Ni<sub>5</sub>PdSe<sub>12</sub> (C2/m) by ML-HSE06 hybrid DFT → predicted band gap 0.00 eV
a-Zn<sub>0.43</sub>In<sub>0.36</sub>Ga<sub>0.21</sub>O<sub>1.285</sub> by ML-r2SCAN meta-GGA (remark: a learned potential made the glass) → static dielectric constant 14.0
CsRbNaBi (P-3m1) by ML-HSE06 hybrid DFT → predicted band gap 0.43 eV
LuScC (R3m) by ML-r2SCAN meta-GGA → bulk modulus 81 GPa